Q: What does ML-r2SCAN shifted to the HSE06 gap give for trigonal Ba3(PO4)2 (P3121, no. 152)?
A: The direct absorption edge (α = 10 μm⁻¹) is 7.8 eV.

Q: What does ML-HSE06+SOC give for In0.875Ga0.125As/In0.125Al0.0625Ga0.8125As on GaAs(001)?
A: The predicted bandgap of In0.125Al0.0625Ga0.8125As is 1.2 eV.

Task: estimate the ML-r2SCAN meta-GGA result for orthorhombic CaHg2S6O15 (Pmmm, no. 47) (at 300 K).
Answer: CV per unit volume 1.9 MJ/(m³ K)

Task: estimate the ML-r2SCAN meta-GGA result for RbTlSnF6 (P312).
Answer: energy separation between the two highest valence bands 1.48 eV

Q: What does ML-r2SCAN+rVV10 give for La4Hf2Ga3AgBi6 (P4mm)?
A: The 66 component of the elastic stiffness tensor in Voigt notation is 44 GPa.

Q: What does ML-r2SCAN meta-GGA give for cubic Ti3PbH (Pm-3m, no. 221)?
A: The Debye-averaged speed of sound is 2.8 km s⁻¹.

Q: What does ML-r2SCAN0 give for monoclinic LiScHf3O8 (Cm, no. 8)?
A: The predicted direct gap Eg^dir is 7.3 eV.

Q: What does ML-r2SCAN meta-GGA give for CaLu2SiO6 (Cc)?
A: The max. longitudinal piezo coefficient d is 5 pC/N.

Q: What does ML-r2SCAN meta-GGA give for CuNi3Sn2O8 (Imm2)?
A: The density of states at the Fermi level is 0.13 per eV per atom.

Q: What does ML-r2SCAN+rVV10 give for monoclinic Pb3Bi2Se6 (C2/m, no. 12) (at 300 K)?
A: The Wigner coherence term as a percentage of total κL is 25.

Q: What does ML-r2SCAN meta-GGA give for monoclinic YGd2ZrC4 (P2/m, no. 10)?
A: The absorptive part of the interband relative permittivity at 1.25 eV is 15.

Task: estimate the ML-r2SCAN+rVV10 result for monoclinic Mg2Se5 (Cc, no. 9).
Answer: net spin moment 0.00 μ_B/atom